Learned estimates of DFT results for known or invented materials.

ML-HSE06+D3 run on Al4Ga8C9 (P2/m, #10) finished: predicted band-gap energy = 1.29 eV
ML-HSE06 hybrid DFT run on RbCeMnSe3 (Cmcm, #63) finished: predicted band-gap energy = 2.81 eV
ML-HSE06 hybrid DFT run on Rb2Sc2PaS6 (C2/m, #12) finished: predicted band-gap energy = 1.75 eV
ML-DD-RSH-CAM with spin-orbit coupling run on CaBe4Se5 (I-4, #82) finished: predicted band-gap energy = 4.03 eV
an ML model of an optimally tuned hybrid with spin-orbit coupling run on ErHf6Zr3CuSe20 (P-1) (remark: 4f levels left out) finished: predicted band-gap energy = 1.26 eV
ML-HSE06 hybrid DFT run on Ra3NbO6 (P2_1/c, #14) finished: predicted band-gap energy = 0.00 eV
ML-HSE06 hybrid DFT run on KAu31S16 (R-3m, #166) finished: predicted band-gap energy = 2.65 eV
ML-HSE06 hybrid DFT run on BaHfWO6 (Cmmm, #65) finished: predicted band-gap energy = 4.14 eV
ML-HSE06 hybrid DFT run on NaBeP (P4/nmm, #129) finished: predicted band-gap energy = 2.18 eV
ML-HSE06 hybrid DFT run on Zr3GeMo8N16 (P21) finished: predicted band-gap energy = 0.29 eV
ML-HSE06 hybrid DFT run on Li6AlCrAs4 (C2) finished: predicted band-gap energy = 0.72 eV
ML-HSE06 hybrid DFT run on Sr2Zn2PtSI3 (P3m1, #156) finished: predicted band-gap energy = 0.00 eV
ML-HSE06 hybrid DFT run on TaMnTe3 (P2_1/m, #11) finished: predicted band-gap energy = 0.00 eV
ML-HSE06 hybrid DFT run on GdYBi2Te6 (P21/m) finished: predicted band-gap energy = 1.40 eV
ML-GW (G0W0 from r²SCAN) run on CsRbGeS3 (P-1, #2) finished: predicted band-gap energy = 4.65 eV
ML-HSE06 hybrid DFT run on ZnGd2VO6 (P2_1/c, #14) finished: predicted band-gap energy = 2.78 eV